Estimated by a model fitted to DFT

| Formula | Symmetry | Case | Functional | Remark | Result |
|---|---|---|---|---|---|
| diamond | - | B substituting for C with an extra Be atom between lattice sites as its nearest neighbour | surrogate HSE06 | shallow levels aren't counted | depth of the +1/0 level below the CBM 5.1 eV |
| α-Al2O3 | R-3c | nearest-neighbor pair of substitutional Re on the Al sublattice and substitutional Li on the Al sublattice | ML-predicted HSE06 | - | binding energy (positive if they attract) (Li_Al(-2) + Re_Al(-1) → Li_Al–Re_Al(-3)) -0.71 eV |
| 4H-SiC | - | first-neighbour pair formed by the Si vacancy and Ge substituting for C | estimated HSE06 | shallow levels aren't counted | distance of the -1/-2 level below the conduction band 0.8 eV |
| AlAs | F-43m | -2 state of interstitial Ge atoms, zinc-blende | surrogate HSE06 | - | migration barrier 1.05 eV |
| cubic BN | - | +2 state of Ge atom at an interstitial site | surrogate r2SCAN | - | energy barrier for diffusion (excluding formation) 2.73 eV |
| GaN | P63mc | Cr migration by the interstitial mechanism, wurtzite, charge +2 | surrogate r2SCAN | - | energy barrier for diffusion (excluding formation) 1.49 eV |
| β-Si3N4 | - | C-on-Si substitution with substitutional Sc on the Si site as its nearest neighbour | surrogate HSE06 | shallow levels aren't counted | thermodynamic -2/-3 level above the valence band 4.73 eV |
| silicon | - | vacancy left by a missing Si atom and Mg occupying one Si site side by side | surrogate HSE06 | shallow levels aren't counted | transition level above valence band (-1/-2) 0.93 eV |
| monoclinic ZrO2 | - | Mn_Zr-Cr_i complex | ML-predicted HSE06 | shallow levels aren't counted | 0/-1 thermodynamic level (from VBM) 3.09 eV |
| monoclinic HfO2 | - | Cu interstitial adjacent to the O monovacancy | ML-HSE06 | - | binding energy at E_F = the conduction band's bottom 1.47 eV |
| Y2O3 | - | diffusing Ar interstitials, q = 0, bixbyite | estimated r2SCAN | - | migration barrier 1.01 eV |
| zinc-blende ZnS | - | nearest-neighbor pair of a Be interstitial and substitutional Sn on the Zn sublattice | estimated HSE06 | shallow levels aren't counted | transition level above valence band (+4/+2) 0.76 eV |
| InGaZnO4 | P2/m | nearest-neighbor pair of Cd on the Zn site and B on the In site, an ordered alloy | ML-estimated HSE06 | - | binding energy for all-neutral constituents 0.26 eV |
| bixbyite In2O3 | - | interstitial Li and C occupying one O site on neighbouring sites | estimated HSE06 | shallow levels aren't counted | +5/+3 thermodynamic level (from VBM) 1.87 eV |
| Hf0.5Zr0.5O2 in hafnia's polar orthorhombic form, with Hf and Zr in alternate (001) planes | - | B on Hf's site next to a vacancy of O | ML-HSE06 | - | binding energy (positive if they attract) (B_Hf(-1) + v_O(0) → B_Hf–v_O(-1)) 0.67 eV |
| w-AlN | - | first-neighbour pair formed by one Li atom in place of a host Al atom and Fe substituting for Al | ML-estimated HSE06 | shallow levels aren't counted | transition level above valence band (0/-1) 1.14 eV |
| α-quartz SiO2 | - | complex of substitutional Sc on the Si sublattice and a Cu atom at an interstitial site | estimated HSE06 | - | fixed-charge binding energy for Sc_Si(0) + Cu_i(+1) → Sc_Si–Cu_i(+1) 2.65 eV |
| zinc-blende SiGe | F-43m | Sc occupying one Ge site directly beside the F-on-Si substitution, an ordered alloy | ML-estimated HSE06 | shallow levels aren't counted | thermodynamic charge transition level (+2/+1) from the valence band 0.32 eV |
| HfSiO4 | I41/amd | Mo_Hf-Sc_Si pair | ML-estimated HSE06 | shallow levels aren't counted | ε(-2/-3) − E_V 6.68 eV |
| beta-Ga2O3 | C2/m | P_Ga substitutional defect next to the Na_Ga substitutional defect | ML-HSE06 | shallow levels aren't counted | transition level for +1/0 relative to the VBM 0.85 eV |
| hexagonal La2O3 | P-3m1 | Hf on La's site next to Sc on La's site | ML-predicted HSE06 | - | binding energy associated with Hf_La(-1) + Sc_La(0) → Hf_La–Sc_La(-1) 0.3 eV |
| bulk 2H-MoS2 | - | complex of Li substituting for Mo and a Li_i interstitial | ML-estimated HSE06 | - | charge-neutral pair binding energy 2.15 eV |
| Ge | Fd-3m | vanadium migration by the vacancy mechanism, diamond-cubic, on Ge's site, paired with a vacancy of Ge, charge +2 | surrogate DFT (r2SCAN) | - | migration barrier 1.37 eV |
| zinc-blende GaP | F-43m | C in place of one Ga atom paired with a Se_P substitution | ML-estimated HSE06 | shallow levels aren't counted | thermodynamic +2/0 level above the valence band 0.85 eV |
| rutile SnO2 | - | La on Sn's site next to Si on Sn's site | ML-predicted HSE06 | - | fixed-charge binding energy (q = +1) 1.13 eV |
| cubic BAs | F-43m | substitutional Ga on the B site and S substituting for As side by side | estimated HSE06 | - | binding energy (positive if they attract) (Ga_B(0) + S_As(-1) → Ga_B–S_As(-1)) 0.61 eV |
| Si2N2O | Cmc21 | first-neighbour pair formed by Al on the Si sublattice and an extra Ni atom between lattice sites | ML-HSE06 | - | energy lowering upon pairing, Al_Si(0) + Ni_i(+1) → Al_Si–Ni_i(+1) 1.52 eV |
| BeO | - | F_O with a neighbouring V_O in charge state -1, wurtzite | estimated r2SCAN | - | rate-limiting migration barrier 5.35 eV |
| rutile GeO2 | P42/mnm | fluorine replacing an oxygen atom next to a nickel interstitial | ML-HSE06 | - | binding energy of the pair in charge state +1 0.32 eV |
| zinc-blende GaAs | F-43m | substitutional niobium on the gallium sublattice paired with silicon at an arsenic site | ML-predicted HSE06 | shallow levels aren't counted | +1/0 charge-state transition energy above the VBM 0.8 eV |